Approximate values: calculated results with some random noise added.

For the electron barrier of HfO2 (210) (polar orthorhombic hafnia structure) covered by Ni (111), approximate r²SCAN+rVV10 with HSE06 band edges yields about 2.7 eV.
For HfRu on CdSe(10-10) (remark: this method failed its lab check), the electron barrier at the approximate r²SCAN with HSE06 band edges level of theory is -0.1 eV.
Here the electron barrier for Fm-3m Cu(110) on P-3m1 SrZn2P2(0001) (remark: this method failed a lab check: a barrier's change between two metals on one substrate) is given by approximate r²SCAN+rVV10 with HSE06 band edges as 0.2 eV.
With approximate r²SCAN with HSE06 band edges, the electron barrier for Ti3Sb deposited on c-BN (001) (remark: this method failed its lab check) is 2.92 eV.
Within approximate r²SCAN+rVV10 with HSE06 band edges, the electron barrier for K-ended KMgF3 (001) (cubic perovskite structure) covered by Ir (001) comes to about 5.94 eV.
The approximate r²SCAN with HSE06 band edges number for the electron barrier of Ru2Si on 4H-SiC(0001) (remark: this method failed its lab check) is about 1.3 eV.
Next is W2C (010) [Pbcn] on a LaAlO3 (0001) [R-3c] substrate (remark: this method failed a lab check: a barrier's change between two metals on one substrate), where approximate r²SCAN+rVV10 with HSE06 band edges puts the electron barrier at 0.4 eV.
